Rough figures, taken from calculations and perturbed at random.

For the metastable transition level below conduction band (+5/+4) for a pair made of nitrogen substituting for oxygen and fluorine substituting for oxygen in baddeleyite-type HfO2, the approximate DFT-HSE06 value is 4.17 eV.
For the silicon vacancy in hafnon (HfSiO4) (remark: v_Si can rearrange into a lower defect), we find the approximate DFT-HSE06 metastable transition level below conduction band (-2/-3) to be 4.62 eV.
For As on Si's site next to B on Si's site in α-quartz SiO2 (P3221), we find the approximate DFT-HSE06 metastable transition level below conduction band (0/-1) to be about 2.83 eV.
For an oxygen–germanium divacancy in quartz-type GeO2 (remark: v_Ge–v_O can rearrange into a lower defect), approximate DFT-HSE06 gives the metastable transition level below conduction band (-1/-2) as 1.95 eV.
Going by approximate DFT-HSE06, the metastable transition level below conduction band (-2/-3) for a pair made of the hydrogen interstitial and calcium substituting for hafnium in m-HfO2 should be about 2.79 eV.
Q: What is the approximate DFT-HSE06 metastable transition level below conduction band (+4/+3) for an oxygen divacancy in θ-Al2O3 (C2/m) (remark: v_O–v_O(+4) has rearranged away from the named sites; v_O–v_O(+4) may not be converged)? A: about 3.93 eV.
Note that the approximate DFT-HSE06 metastable transition level below conduction band (-1/-2) for a pair made of the hydrogen interstitial and the hafnium vacancy in baddeleyite-type HfO2 is about 3.59 eV.
For a pair made of the fluorine interstitial and tin at a substitutional site in diamond cubic Si, approximate DFT-HSE06 gives the metastable transition level below conduction band (0/-1) as about 0.4 eV.
With exchange and correlation described by approximate DFT-HSE06, the metastable transition level below conduction band (+2/+1) for Ge on La's site next to Si on La's site in hexagonal La2O3 (P-3m1) is about 1.77 eV.
According to approximate DFT-HSE06, the metastable transition level below conduction band (+1/0) for a pair made of hafnium substituting for aluminum and germanium substituting for aluminum in 2H-AlN equals 2.09 eV.
For the metastable transition level below conduction band (+2/+1) for a pair made of silicon substituting for indium and nitrogen substituting for oxygen in bixbyite In2O3 (Ia-3) (remark: the host may rearrange around N_O–Si_In(+2)), the approximate DFT-HSE06 value is 0.87 eV.
Within the approximate DFT-HSE06 approximation, the metastable transition level below conduction band (+5/+4) for a pair made of nitrogen substituting for oxygen and aluminum substituting for silicon in zircon-type ZrSiO4 (remark: Al_Si–N_O(+4) has rearranged away from the named sites) takes the value about 6.3 eV.
For a system consisting of a pair made of fluorine substituting for nitrogen and arsenic substituting for nitrogen in α-GaN, the approximate DFT-HSE06 metastable transition level below conduction band (+2/+1) is 0.99 eV.
